Estimates only: a machine-learned model predicted what each named method would give, and no value below is a calculation or measurement. Some random noise has been added.

The binding energy (positive if they attract) (between neutral defects) that estimated DFT-HSE06 assigns to interstitial Na next to interstitial Ti in diamond-cubic Ge (Fd-3m) is 0.8 eV.
Estimated DFT-r2SCAN puts the work of separation (relaxed separated slabs minus the joined interface, per unit area, with the impurity on its preferred side) for Al (111) bonded to N-terminated Ti₃AlN (001) (antiperovskite structure) with nitrogen at a coverage of 0.96 ML in between (remark: not checked against measurements) at about 2.0 J/m².
Within estimated DFT-HSE06, the Eb (positive if bound) for neutral defects for scandium incorporated on the silicon sublattice complexed with gold incorporated on the germanium sublattice in zinc blende SiGe (compositionally ordered alloy) comes to 1.4 eV.
For the relaxed work of adhesion of the Cd (0001)/HfC (001) (rock salt structure) interface after the addition of aluminum at a coverage of 0.87 ML (remark: this method has passed no lab check, and failed one on pairs that react), estimated r²SCAN+rVV10 yields about 1.6 J/m².
We consider the interface between Au (111) and Ti-terminated Ti₂SC (0001) (211 MAX structure) containing 8.1 atoms of nitrogen per square nanometre (remark: not checked against measurements), for which the estimated DFT-r2SCAN relaxed interfacial work of separation is about 0.3 J/m².
If you need the binding energy E_b (neutral pair from neutral constituents, isolated defects minus complex) for the Clᵢ-Ptᵢ complex in Si, estimated DFT-HSE06 gives about 0.93 eV.
What does estimated DFT-r2SCAN give for the segregation energy of K (bcc) on Si (001) with substitutional bismuth on the Si site at the interface (remark: an idealized interface)? -2.2 eV.
Note that the estimated DFT-HSE06 pairing energy for neutral pair from neutral constituents (positive means attraction) for interstitial W next to interstitial Zr in diamond cubic Si (Fd-3m) is about 1.3 eV.
The value we adopt for the estimated DFT-r2SCAN work of separation (relaxed, with the impurity staying on whichever surface gives the lower energy) of the Ag (111)/SiO₂ (111) (α-cristobalite structure) junction incorporating an amount of hydrogen equivalent to 0.33 ML (remark: not checked against measurements) is about 0.3 J/m².
Our estimated DFT-r2SCAN estimate of the solute segregation energy (energy with the dopant at its preferred interface site less that with it in the semiconductor) for zinc at an interstitial site at the interface of SiGe (001) with an overlayer of LaSi (FeB type) (remark: an idealized interface) is -1.5 eV.
For a tungsten interstitial defect paired with a lithium interstitial defect (Wᵢ–Liᵢ) in hexagonal La₂O₃, the pairing energy (> 0 is attractive) for neutral defects expected from estimated DFT-HSE06 is 0.05 eV.
With exchange and correlation described by estimated DFT-r2SCAN, the segregation energy (dopant energy at the best interface site minus that inside the semiconductor) for the ScIr (relaxed from COD 1537629)/Si (110) interface with the tin-on-Si substitution (remark: an idealized interface) is -0.45 eV.
For the binding energy (positive if they attract) (between neutral defects) of the Al–F complex (Al_Si–Fᵢ) in zincblende SiGe (F-43m, no. 216, modeled as an ordered alloy), estimated DFT-HSE06 yields 1.1 eV.
For a system consisting of a complex of Nb substituting for Si and Nb substituting for Ge in zinc blende Si0.5Ge0.5 (ordered alloy structure), the estimated DFT-HSE06 pairing energy for neutral defects (energy released on pairing) is 1.2 eV.
The E_bind for neutral defects (energy released on pairing) obtained with estimated DFT-HSE06 for Li on Hf's site next to Pt on Hf's site in HfZrO4 (Pc, an ordered alloy) is 0.85 eV.
